Properties predicted by machine learning:

Compound	Symmetry	Functional	Bulk modulus [GPa]
Ga2CuSi3W3N11	P-6m2	ML-r2SCAN meta-GGA	141
Al2 Dy1 Nd2	C2/m	ML-r2SCAN meta-GGA	51
In3 S4 Ta2	R-3m	ML-r2SCAN meta-GGA	57
Sc2TlC	P63/mmc	ML-r2SCAN meta-GGA	90
Gd3 In5 O12	P31m	ML-r2SCAN meta-GGA	155
Ir1 Se2 Ti6	P-62m	ML-DFT-LDA	166
NiCu4P2	P4/mmm	ML-r2SCAN+rVV10	154
Sr3Zn3Ag3Au7	Imm2	ML-r2SCAN meta-GGA	76
Ag2 S3 Sn1 Sr1 Te1	P1	ML-r2SCAN+rVV10	39
C5 Fe3 La4	C2/m	ML-r2SCAN meta-GGA	87
Sc7MoN8	Fm-3m	ML-r2SCAN meta-GGA	227
Mg2IrO4	I4/mmm	ML-r2SCAN meta-GGA	173
As5 Ga4 Hg1	I-4	ML-r2SCAN+rVV10	68
Ti2ZnIr4Ga3	P-4m2	ML-r2SCAN meta-GGA	203
Bi5 Ca3 O24 Sr8	Pm-3m	ML-r2SCAN meta-GGA	110
YPtCd	R-3m	ML-r2SCAN meta-GGA	99
Lu3 Ru1	Pm-3n	ML-r2SCAN meta-GGA	75
AgMn2Se2O2	P3m1	ML-r2SCAN meta-GGA	76
Ag4 As6 La3 Mg2	P31m	ML-r2SCAN meta-GGA	69
CuMgSb	F-43m	ML-r2SCAN meta-GGA	74
Ge1 N6 Pd3 Pt6 Si1	P-3m1	ML-r2SCAN meta-GGA	231
C16H14INS	P-1	ML-r2SCAN+rVV10	11
B3 Bi1 S6	P1	ML-r2SCAN meta-GGA	45
ordered V3Ge0.75Si0.25	P1	ML-r2SCAN meta-GGA	189
V4Mn2O9	R3	ML-r2SCAN meta-GGA	192
Ru2 Sm5	C2/c	ML-r2SCAN meta-GGA	60
Ba1 Br1 Sc1 Se2	P4/mmm	ML-r2SCAN meta-GGA	52
Ca2 O6 Rh1 Zn1	C2/m	ML-r2SCAN meta-GGA	149
F48 Ge1 P16 Pd3	R3m	ML-r2SCAN+rVV10	14
VIr	Pmmm	ML-r2SCAN meta-GGA	284
Nb1 O5 Ti4	C2/m	ML-r2SCAN meta-GGA	208
Fe1 Hg1 Ni1 Ru1 Sc1 Ta1	Cm	ML-r2SCAN meta-GGA	154